Surrogate-model predictions for known or invented materials (not simulated directly):

With ML-DFT-r2SCAN, we obtain for an orthorhombic Cs6 F16 Zn5(010) slab (Cmce, #64) an ionization potential of 5.83 eV.
With ML-r2SCAN+rVV10, we obtain for the (021) surface of C5H5NO3SZn (P21/c) an ionization potential of 5.93 eV.